Estimated by a model fitted to DFT

formula	symmetry	case	method	result
diamond cubic Si	-	defect pair of the Mn interstitial and substitutional Pt	estimated HSE06 hybrid DFT	binding energy for (Pt_Si-Mn_i)[0] from Pt_Si[-] + Mn_i[+] (positive if bound) 1.45 eV
hafnium zirconium oxide HfZrO4	#7	defect pair of Sr incorporated on the Hf sublattice and Br incorporated on the O sublattice, long-range-ordered alloy	surrogate HSE06 hybrid DFT	binding energy for Fermi level at the host's own trapped hole's level (positive if bound) 0.42 eV
baddeleyite-type HfO2	-	defect pair of Zr incorporated on the Hf sublattice and Mn incorporated on the Hf sublattice	surrogate HSE06 hybrid DFT	binding energy for (Mn_Hf-Zr_Hf)[-] from Mn_Hf[-] + Zr_Hf[0] (positive if bound) 0.06 eV
w-AlN	-	defect pair of Sn incorporated on the Al sublattice and Si incorporated on the N sublattice	estimated HSE06 hybrid DFT	binding energy for neutral defects (positive if bound) 3.69 eV
quartz (SiO2)	#154	defect pair of the Na interstitial and the F interstitial	ML-HSE06 hybrid DFT	binding energy for (F_i-Na_i)[0] from F_i[-] + Na_i[+] (positive if bound) 1.41 eV
theta-Al2O3	-	defect pair of the Mn interstitial and the Co interstitial	surrogate HSE06 hybrid DFT	binding energy for (Co_i-Mn_i)[3+] from Co_i[+] + Mn_i[2+] (positive if bound) -0.89 eV